non-crystalline B<sub>19.7</sub>Al<sub>12</sub>Hf<sub>7.2</sub>Y<sub>1.2</sub>O<sub>52.1</sub>N<sub>7.8</sub> by ML-r²SCAN+rVV10 (remark: a learned potential made the glass) → material density 4.17 g/cm³